ML-HSE predicts that intermetallic Ag3ZnIn (P-1) has a predicted bandgap energy of 0.00 eV.